Estimates for ideal, clean interfaces

| compound | theory | remark | result |
|---|---|---|---|
| Pm-3m Cu3Au(100)/P31c Si3N4(10-10) | ML-estimated r2SCAN+rVV10 | this method failed a lab check: work of separation | work of interfacial separation 2.14 J m⁻² |
| C2/m Nb2Se(001)/P-62m Yb3Si5(10-11) | ML-estimated r2SCAN+rVV10 | - | work of interfacial separation 1.54 J m⁻² |
| Pm-3m TmTl(111)/Pm-3m ThRh3(111) | ML-estimated r2SCAN+rVV10 | - | work of interfacial separation 2.98 J m⁻² |
| Fm-3m MnS(100)/Fm-3m CdO(100) | ML-estimated r2SCAN+rVV10 | - | work of interfacial separation 0.92 J m⁻² |
| Pt3Sn(111) bonded to Ti-terminated Ti2AlN(0001) | ML-estimated r2SCAN+rVV10 | this method has passed no lab check, and failed one on pairs that react | work of separation (WoS) 5.1 J m⁻² |
| P6_3/mcm Zr5Si3(0001)/F-43m GaAs(111)A | ML-estimated r2SCAN+rVV10 | this method failed a lab check: work of separation | work of interfacial separation 2.83 J m⁻² |
| Pm-3m MgAu(100)/Pm-3m BaMoO3(100) | ML-estimated r2SCAN+rVV10 | - | work of interfacial separation 1.78 J m⁻² |
| Pm-3m AuZn(100)/P6_3/mmc Ti2GaC(0001) | ML-estimated r2SCAN+rVV10 | - | work of interfacial separation 3.68 J m⁻² |
| Fdd2 Au2O3(010) on P63/mmc Na3Sb(10-10) | ML-estimated r2SCAN+rVV10 | - | work of interfacial separation 2.18 J m⁻² |
| R32 Ni3S2(21-31)/Im-3m Cr(100) | ML-estimated r2SCAN+rVV10 | - | work of interfacial separation 3.09 J m⁻² |
| Fd-3m YIr2(111)/P6_3/mmc Co(0001) | ML-estimated r2SCAN+rVV10 | - | work of interfacial separation 3.32 J m⁻² |
| Pbcn W2C(111) on Cmcm BaCu4S3(021) | ML-estimated r2SCAN+rVV10 | this method failed a lab check: work of separation | work of interfacial separation 2.65 J m⁻² |
| P63/mcm Zr5Al3C(10-11) on Pbam Y4C5(010) | ML-estimated r2SCAN+rVV10 | - | work of interfacial separation 3.04 J m⁻² |
| Pm-3m Pd3Sn(100)/I4/mmm Ca4Sb2O(001) | ML-estimated r2SCAN+rVV10 | this method failed a lab check: work of separation | work of interfacial separation 1.98 J m⁻² |
| Fm-3m Cu(110) on Cmce Ga(111) | ML-estimated r2SCAN+rVV10 | - | work of interfacial separation 2.68 J m⁻² |
| I4_1md TaAs(001)/P4_132 Nb3Al2C(100) | ML-estimated r2SCAN+rVV10 | - | work of interfacial separation 3.86 J m⁻² |